These calculated values have been blurred a little, so none is exact

monoclinic HfO2 (space group P21/c), F_i interstitial beside Sn replacing a Hf atom by approximate HSE06 (remark: Sn_Hf–F_i can rearrange into a lower defect; the host may rearrange around F_i(0); F_i can rearrange into a lower defect) -> binding energy associated with Sn_Hf(0) + F_i(0) → Sn_Hf–F_i(0) 0.28 eV